Estimates from a network trained on simulations (not first-principles results).

When the (01-12) TbAuZnAs2 surface (space group P3m1) is calculated with ML-RPBE, the RPBE adsorption energy of OH is -0.51 eV. We ran ML-RPBE on the (411) Pt3Zn surface (space group I4/mmm) and found that its C adsorption energy (RPBE) is 2.15 eV. We ran ML-DFT-r2SCAN on the (0001) Co2CuO4 surface (space group P-3m1) and found that its OH adsorption energy (r2SCAN) is 1.51 eV. When the (331) surface of AsP (space group Fm-3m) is calculated with ML-DFT-r2SCAN, the r²SCAN adsorption energy of H is 0.01 eV. When the (210) Fe2Ge2PtRh surface (space group Pnma) is calculated with ML-RPBE, the Cl adsorption energy (RPBE) is -0.91 eV. We ran ML-RPBE on the (110) surface of La4FeSb2S10 (space group Pbcm) and found that its RPBE adsorption energy of OH is -0.69 eV. We ran an ML model of the study of adsorption in HSE06+D4 (starting from r2SCAN+rVV10's structures) on the (411) TlYNbO2 surface (space group I4/mmm) and found that its energy of adsorption of CO from the D4-corrected HSE06 hybrid functional is -2.15 eV. When the (100) Mg4RhGa surface (space group I4/mcm) is calculated with ML-RPBE, the H adsorption energy (RPBE) is -0.21 eV.